{"formula": "P6/mmm ScB2(11-20) on P-4m2 InGaAs2(100) [zincblende (110)]", "xc": "ML-r²SCAN+rVV10", "remark": "this method failed a lab check", "work of separation [J m-2]": 1.96}
{"formula": "I-42d CdSnP2(110) on R-3 CaMgC2O6(21-34)", "xc": "ML-r²SCAN+rVV10", "remark": "this method failed a lab check", "work of separation [J m-2]": 0.47}
{"formula": "cubic CaS(100)/cubic Lu2Ti2O7(100) interface", "xc": "ML-r²SCAN+rVV10", "remark": "this method failed a lab check", "work of separation [J m-2]": 0.83}
{"formula": "α2-Ti3Al(10-10)/cubic Li2AgSb(110) interface, coincidence cell 3", "xc": "ML-r²SCAN+rVV10", "remark": "this method failed a lab check", "work of separation [J m-2]": 2.15}
{"formula": "β-WP2(010)/cubic SrS(100) interface", "xc": "ML-r²SCAN+rVV10", "remark": "this method failed a lab check", "work of separation [J m-2]": 0.44}
{"formula": "Fm-3m Ag(111) on Pa-3 MgSe2(100)", "xc": "ML-r²SCAN+rVV10", "remark": "this method failed a lab check", "work of separation [J m-2]": 0.89}
{"formula": "fcc Pt(111)/cubic MgS(100) interface, coincidence cell 2", "xc": "ML-r²SCAN+rVV10", "remark": "this method failed a lab check", "work of separation [J m-2]": 1.36}
{"formula": "rhombohedral MgB9N(0001)/chalcopyrite CuInTe2(110) interface", "xc": "ML-r²SCAN+rVV10", "remark": "this method failed a lab check", "work of separation [J m-2]": 1.27}
{"formula": "B2 TiRe(110)/hexagonal Nb5N6(10-10) interface", "xc": "ML-r²SCAN+rVV10", "remark": "this method failed a lab check", "work of separation [J m-2]": 4.43}
{"formula": "chalcopyrite AgAlTe2(101)/cubic TiC(100) interface", "xc": "ML-r²SCAN+rVV10", "remark": "this method failed a lab check", "work of separation [J m-2]": 0.81}
{"formula": "rhombohedral Sr3P2O8(0001)/cubic InP(111)A interface, coincidence cell 2", "xc": "ML-r²SCAN+rVV10", "remark": "this method failed a lab check", "work of separation [J m-2]": 0.64}
{"formula": "anti-ThCr2Si2-type La2BiO2(103)/trigonal La2O2Se(01-11) interface", "xc": "ML-r²SCAN+rVV10", "remark": "this method failed a lab check", "work of separation [J m-2]": 1.00}
{"formula": "hexagonal LaSeF(10-10)/tetragonal CdZnTe2(100) [zincblende (110)] interface", "xc": "ML-r²SCAN+rVV10", "remark": "this method failed a lab check", "work of separation [J m-2]": 0.34}
{"formula": "4H SiC(10-10) on Pm-3m Mg3NF3(100)", "xc": "ML-r²SCAN+rVV10", "remark": "this method failed a lab check", "work of separation [J m-2]": 1.50}
{"formula": "cubic VN(100)/rhombohedral B6P(0001) interface", "xc": "ML-r²SCAN+rVV10", "remark": "this method failed a lab check", "work of separation [J m-2]": 2.36}
{"formula": "P63mc GaN(10-10) on P21/m TaSe3(001)", "xc": "ML-r²SCAN+rVV10", "remark": "this method failed a lab check", "work of separation [J m-2]": 0.56}
{"formula": "Pnma NiSi(111) on R-3c LaAlO3(0001), fit 3", "xc": "ML-r²SCAN+rVV10", "remark": "this method failed a lab check", "work of separation [J m-2]": 1.44}
{"formula": "P4/nmm ZrSiSe(001) on P3221 SiO2(01-11)", "xc": "ML-r²SCAN+rVV10", "remark": "this method failed a lab check", "work of separation [J m-2]": 0.52}
{"formula": "cubic K2O(111)/rhombohedral BiI3(0001) interface", "xc": "ML-r²SCAN+rVV10", "remark": "this method failed a lab check", "work of separation [J m-2]": 0.28}
{"formula": "Pnnm Zr2Se(100) on Fm-3m BaO(100)", "xc": "ML-r²SCAN+rVV10", "remark": "this method failed a lab check", "work of separation [J m-2]": 0.84}
{"formula": "Pm-3m Rb3AuO(100) on P63/mmc Na3P(0001)", "xc": "ML-r²SCAN+rVV10", "remark": "this method failed a lab check", "work of separation [J m-2]": 0.69}
{"formula": "hexagonal Mg(0001)/cubic Ag2O(100) interface", "xc": "ML-r²SCAN+rVV10", "remark": "this method failed a lab check", "work of separation [J m-2]": 4.16}
{"formula": "tetragonal SrNb4O6(001)/tetragonal Pr2O2Te(101) interface, coincidence cell 2", "xc": "ML-r²SCAN+rVV10", "remark": "this method failed a lab check", "work of separation [J m-2]": 1.33}
{"formula": "cubic ScPt(110)/cubic SrTiO3(110) interface", "xc": "ML-r²SCAN+rVV10", "remark": "this method failed a lab check", "work of separation [J m-2]": 2.02}